ML estimates for known or invented materials (not calculations).

Formula; Method; Remark; Contact angle [degrees]
NiAl(110)–Hf-terminated SrHfO3(101) interface; ML-r²SCAN+rVV10; this method failed a lab check; 105
Os(0001)–Re-terminated ReB2(0001) interface; ML-r²SCAN+rVV10; this method failed a lab check; 51
Pt(111) on Hf-ended HfB2(0001) (aluminium diboride structure); ML-r²SCAN+rVV10; this method failed a lab check; 0
Au(001)–CaCO3(10−14) interface; ML-r²SCAN+rVV10; this method failed a lab check; 127
Ru(0001)–VB(111) interface; ML-r²SCAN+rVV10; this method failed a lab check; 49
Ni(111) on Pt2Si(101) (ThH2 structure); ML-r²SCAN+rVV10; this method failed a lab check; 72
Cd(0001)–WSi2(101) interface; ML-r²SCAN+rVV10; this method failed a lab check; 0
Sb(0001)–Ti-terminated Ti5Si3(10−11) interface; ML-r²SCAN+rVV10; this method failed a lab check; 0
CoAl(110)–Sc2Si2O7(111) interface; ML-r²SCAN+rVV10; this method failed a lab check; 129
La(001)–TaN-terminated Ta2N(10−11) interface; ML-r²SCAN+rVV10; this method failed a lab check; 0
Au(001)–LaScO3(100) interface; ML-r²SCAN+rVV10; this method failed a lab check; 107
Li(110)–corundum-structured In2O3(01−12) interface; ML-r²SCAN+rVV10; this method failed a lab check; 0
Au(001)–MoN(10−11) interface; ML-r²SCAN+rVV10; this method failed a lab check; 34
Pd(001)–RhSi(110) interface; ML-r²SCAN+rVV10; this method failed a lab check; 36
Tl(0001)–Y2SiO5(001) interface; ML-r²SCAN+rVV10; this method failed a lab check; 72
In(101)–YB-terminated YB2(11−21) interface; ML-r²SCAN+rVV10; this method failed a lab check; 0
CuAu(101) on Mg2SiO4(100) (olivine structure); ML-r²SCAN+rVV10; this method failed a lab check; 112
CuAu(101) on Al-ended Ti2AlN(0001) (211 MAX structure); ML-r²SCAN+rVV10; this method failed a lab check; 3
NiAl(110) on ZrSiO4(101) (zircon structure); ML-r²SCAN+rVV10; this method failed a lab check; 109
Cu3Au(111)–ThO2(110) interface; ML-r²SCAN+rVV10; this method failed a lab check; 115
Pd(001)–SnO2-terminated BaSnO3(001) interface; ML-r²SCAN+rVV10; this method failed a lab check; 97
Pb(111)–B-terminated NbB2(0001) interface; ML-r²SCAN+rVV10; this method failed a lab check; 0
CuAu(101) on Y2Si2O7(111) (thortveitite structure); ML-r²SCAN+rVV10; this method failed a lab check; 118
Sr(001)–BaO(001) interface; ML-r²SCAN+rVV10; this method failed a lab check; 79
Sc(0001)–Pd2Si(10−11) interface; ML-r²SCAN+rVV10; this method failed a lab check; 3
Nb(110)–β-gallia-structured Ga2O3(100) interface; ML-r²SCAN+rVV10; this method failed a lab check; 105
Al(111)–WSi-terminated W5Si3(110) interface; ML-r²SCAN+rVV10; this method failed a lab check; 0
Tl(0001)–LiNbO3(11−20) interface; ML-r²SCAN+rVV10; this method failed a lab check; 95
Co(0001)–Ta2Si(112) interface; ML-r²SCAN+rVV10; this method failed a lab check; 45
CoAl(110) on KCl(001) (rock salt structure); ML-r²SCAN+rVV10; this method failed a lab check; 153
Al3Sc(111)–HfSiO4(100) interface; ML-r²SCAN+rVV10; this method failed a lab check; 112
Sr(111)–MoN(10−10) interface; ML-r²SCAN+rVV10; this method failed a lab check; 0